Estimates, from a fitted model

Short answer: ML-estimated ion-clamped dielectric constant of SnSb$_{0.12}$Ga$_{1.88}$Te$_4$ is 12.4.